Surrogate-model predictions for known or invented materials (not calculations):

[an ML model of a dielectric-dependent hybrid+SOC] junction between Pb₀.₅Sr₀.₅TiO₃ and silver tantalate grown on La₀.₅Bi₀.₅ScO₃(001) (remark: this method failed a lab check): conduction-band offset (AgTaO₃ minus Sr₀.₅Pb₀.₅TiO₃) = 0.24 eV
[ML-r2SCAN] PdTi on amorphous ZrO2 (remark: a learned potential made the glass): unrelaxed interfacial separation energy per unit area = 3.31 J/m²
[ML-r2SCAN+U] MnZrO₃ in C2/c (remark: without LO-TO splitting): ω_max(Γ) = 712 1/cm
[ML-HSE06+SOC] junction between Ga₀.₅₆₂₅In₀.₄₃₇₅As and Al₀.₆₈₇₅Ga₀.₃₁₂₅As₀.₃₁₂₅Sb₀.₆₈₇₅ grown on AlAs₀.₁₈₇₅Sb₀.₈₁₂₅(110) (remark: this method failed a lab check): valence-band offset (In₀.₄₃₇₅Ga₀.₅₆₂₅As minus Al₀.₆₈₇₅Ga₀.₃₁₂₅As₀.₃₁₂₅Sb₀.₆₈₇₅) = -0.08 eV